In place of calculations or measurements, all entries below give a machine-learned model's estimate of what the named method would yield. Some random noise has been added.

For reference, the ML-HSE06 defect binding energy (pair and separate parts all uncharged, positive means bound) for Mn substituting for Si immediately neighbouring one vanadium atom in an interstitial position in SiGe, ordered as zinc blende (the real alloy is random) is 2.6 eV.
Our ML-HSE06 estimate of the neutral complex binding energy for Sn at a site normally held by Si as a nearest neighbour of the Sb-on-Ge substitution in SiGe is 0.2 eV.
Property: pairwise binding energy; system: the Cu_i defect adjacent to Pd occupying one Si site in SiGe (remark: all defects neutral); ML-HSE06 value: 1.8 eV.
We report the ML-HSE06 total association energy (energy released when the vacancy and all dopants come together, all species neutral) for the Sn2Ga2V complex in Ge (Fd-3m) as 2.8 eV.
Modelling the complex formed when an extra Cl atom between lattice sites joins a monovacancy with one As substituted in its first shell in silicon with ML-HSE06, one finds that the trap binding energy (last interstitial only, all species neutral, positive if trapped) is 3.9 eV.
The short answer is that the ML-HSE06 association energy (energy released on pairing, with all species neutral) for the B-on-Si substitution directly beside Pd on the Si sublattice in SiGe, ordered as zinc blende (the real alloy is random) is 0.0 eV.
According to ML-HSE06, the association energy (energy released on pairing, with all species neutral) for Se on the Ge sublattice next to Ag at a site normally held by Ge in SiGe equals about 0.8 eV.
Applied to a single Cu interstitial as a nearest neighbour of Sr on a host lattice site in germanium (remark: all defects neutral), ML-HSE06 gives the pairwise binding energy as 1.8 eV.
